Surrogate-model predictions

wurtzite GaN [P63mc], Ba_Ga-Be_i pair / estimated HSE06 / binding energy with the Fermi level at the conduction band's bottom 1.61 eV
4H-SiC, Ge_Si-Li_i complex / ML-predicted HSE06 (remark: shallow levels aren't counted) / transition level above valence band (+1/-1) 3.13 eV
HfZrO4 [Pc], substitutional Si on the O sublattice paired with Te at an O site, an ordered alloy / ML-HSE06 / reaction energy gain for Si_O(-2) + Te_O(0) → Si_O–Te_O(-2) 0.59 eV
monoclinic HfO2, Mn on the Hf sublattice in the first coordination shell of the Y_Hf substitutional defect / ML-predicted HSE06 / complex binding energy for total charge +2 0.38 eV
diamond cubic Si [Fd-3m], single F interstitial next to interstitial K / estimated HSE06 / charge-neutral pair binding energy 1.54 eV
ZrSiO4 [I41/amd], C substituting for Si and a single Hf atom replacing Zr on neighbouring sites / ML-predicted HSE06 / energy gain upon C_Si(-2) + Hf_Zr(0) → C_Si–Hf_Zr(-2) 0.42 eV
zinc-blende GaAs, substitutional B on the Ga site paired with substitutional Na on the Ga site at nearest-neighbour distance / estimated HSE06 (remark: shallow levels aren't counted) / transition level for -1/-2 relative to the VBM 0.42 eV
monoclinic ZrO2, complex of an extra, interstitial nitrogen atom and interstitial oxygen / ML-estimated HSE06 (remark: shallow levels aren't counted) / transition level for +3/+2 relative to the VBM 1.19 eV
alpha-Al2O3, nearest-neighbour pair of a single Y atom replacing Al and Li substituting for Al / ML-estimated HSE06 / binding energy of the 0 complex 0.74 eV
rutile (TiO2), Cl_O-V_Ti pair / ML-estimated HSE06 / equilibrium binding energy at the host's own trapped hole's level 0.66 eV
β-Ga2O3, diffusing Ta interstitials, q = +2 / estimated r2SCAN / migration enthalpy 1.17 eV
zinc-blende CdTe, B_Cd-Ba_Cd complex / ML-HSE06 / pair binding energy for a Fermi level at the conduction band's bottom 0.34 eV